Machine-learning estimates, not calculations

| Compound | Space group | Case | Theory | Remark | Result |
|---|---|---|---|---|---|
| 4H-SiC | P63mc | Ba_Si-O_C pair | ML-predicted HSE06 | shallow levels aren't counted | position of the +2/+1 level above the VBM 0.45 eV |
| HfZrO4 | Pc | La on Zr's site next to Mg on Zr's site, an ordered alloy | ML-estimated HSE06 | shallow levels aren't counted | thermodynamic charge transition level (0/-1) from the valence band 0.96 eV |
| α-Al2O3 | - | S on O's site next to Zn on Al's site | estimated HSE06 | shallow levels aren't counted | ε(0/-1) − E_V 2.35 eV |
| monoclinic ZrO2 | - | Ba on Zr's site next to C on O's site | estimated HSE06 | shallow levels aren't counted | transition level above valence band (+6/+4) 0.6 eV |
| low quartz (SiO2) | - | 1NN complex of Re at a site normally held by Si with a vacant Si site | estimated HSE06 | shallow levels aren't counted | thermodynamic charge transition level (+2/+1) from the valence band 0.99 eV |
| silicon-I | - | lattice vacancy adjacent to a substitutional vanadium dopant | ML-estimated DFT-HSE06 | shallow levels aren't counted | donor level (+1/0) above E_v 0.07 eV |
| rutile SnO2 | P42/mnm | Nb_Sn substitution beside substitutional barium on the tin sublattice | surrogate HSE06 | shallow levels aren't counted | transition level above valence band (+1/0) 0.69 eV |
| monoclinic HfO2 | P21/c | nearest-neighbor pair of tungsten on the hafnium site and a tungsten atom occupying a hafnium site | ML-predicted HSE06 | shallow levels aren't counted | +2/+1 thermodynamic level (from VBM) 3.28 eV |